All values below are estimates from a machine-learned model of what the named method would give, not calculations or measurements. Some random noise has been added.

The ML-estimated DFT (r2SCAN) number for the relaxed adhesion energy (work per area to split the interface, minimized over which surface keeps the impurity) of a layer of Au (111) on a substrate of MoN-terminated MoN (11-20) with Cl at an areal density of 4.5 nm^-2 sandwiched between them (remark: not checked against measurements) is 0.05 J m-2.
Based on ML-estimated r²SCAN+rVV10, the relaxed separation work for an overlayer of CuAu (101) on Cu2O (111) with 12.9 Zr atoms per square nanometre at the buried interface (remark: this method failed a lab check: a work of adhesion's change between two substrates) is estimated at about 3.48 J m-2.
Here the relaxed separation work for Bi (0001) in contact with HfSi2 (111) across an interface containing 7.0 atoms of B per square nanometre (remark: not checked against measurements) is given by ML-estimated DFT (r2SCAN) as 0.6 J m-2.
ML-estimated DFT (r2SCAN) | the Bi (0001)/NiSi2 (110) junction incorporating 7.3 atoms/nm² of Cl (remark: not checked against measurements) | relaxed separation work (lower of the values for leaving the impurity on the film or on the substrate) | 0.08 J m-2
For CoAl (110)/Al-terminated AlB2 (0001) with C at 5.9 atoms per nm² between film and substrate (remark: not checked against measurements), we find the ML-estimated DFT (r2SCAN) work of adhesion (energy per area to part the interface into relaxed surfaces, leaving the impurity where the energy is lower) to be about 3.0 J m-2.
Result for a film of Ga (010) on BeO (11-20) with O impurities at 5.9e14 cm⁻² at the interface (remark: not checked against measurements), ML-estimated DFT (r2SCAN) level, work of adhesion (energy per area to part the interface into relaxed surfaces, leaving the impurity where the energy is lower): 0.9 J m-2.
The ML-estimated DFT (r2SCAN) result for the relaxed separation energy per unit area of Cr (110)/TaC (110) with 9.5 atoms/nm² of C between film and substrate (remark: not checked against measurements) is about 4.2 J m-2.
Note on Bi (0001) deposited over O at a dose of 6.9e14 cm^-2 on TaN-terminated tungsten carbide-type TaN (10-11) (remark: this method has passed no lab check, and failed one on pairs that react): relaxed work of adhesion with ML-estimated r²SCAN+rVV10 is 0.40 J m-2.
The ML-estimated r²SCAN+rVV10 data give the relaxed separation energy per unit area for NiAl (110) deposited over H at a coverage of 0.58 ML on Y-terminated YB2 (11-21) (remark: this method has passed no lab check, and failed one on pairs that react) as 1.0 J m-2.
[ML-estimated r²SCAN+rVV10] The interfacial work of separation for Au (001) in contact with Al-terminated Nb2AlC (0001) across an interface containing N at a coverage of 1/2 ML (remark: this method has passed no lab check, and failed one on pairs that react) is about 2.7 J m-2.
Within the ML-estimated r²SCAN+rVV10 approximation, the interfacial work of separation (both surfaces relaxed, impurity retained by the one that binds it more strongly) for Pt (001) on Si2N2O (110) with 1.2e15 S atoms per square centimetre between them (remark: this method failed its lab check) takes the value 0.9 J m-2.
The ML-estimated r²SCAN+rVV10 value of the work of separation after relaxation for Au (001) on MgO (001) with 1/3 ML of Al between them (remark: this method failed a lab check: a work of adhesion's change between two substrates) is 0.9 J m-2.
